# Surrogate-model predictions for known or invented materials (not first-principles results)

Calculations on AgHCl2 (C2/m) with ML-r2SCAN+rVV10 yield a hole DOS mass mdh of 3.42 m0.
With ML-r2SCAN, we obtain for WPd2Au (P4/mmm) a 450 nm reflectance of 55.1 %.
Calculations on ZrNpMnTe6 (P63/mmc) with ML-HSE06 yield a net magnetization of 0.690 Bohr magnetons per atom.
Calculations on La3Ir2Sn9 (Immm) with ML-r2SCAN yield a 700–1350 nm absorption cross section per volume of a sphere in water in the small-particle limit of 4.41 μm²/μm³.